Estimates, from a fitted model

ML-estimated highest zone-center phonon frequency [cm⁻¹]:
GeSO, 765
Y2TiO5, 793
CaAlGeH, 1210
CaAgN (R3m), 530
Co2PHO5, 2622
Rb8Ge3Au2O13, 819
tetragonal RhCo2P2 (No. 139), 460
Ir0.97Co0.03O2, 780